Estimates, from a fitted model

For each compound: ML-estimated formation enthalpy [eV/atom]; ML-estimated thermal conductivity λ [W m⁻¹ K⁻¹]
Rb2SeI6 is -0.72 0.458
Cl2O5 is -0.03 2.20
Gd3Cd4 is -0.38 12.3
dinickel germanide (P4/nmm) is -0.31 23.2
ErGaO3 is -3.14 7.0
nickel(II) hydride is 0.01 40.3
BaZn2H6 is -0.26 2.24
H8PbCl6N2 is -0.71 0.75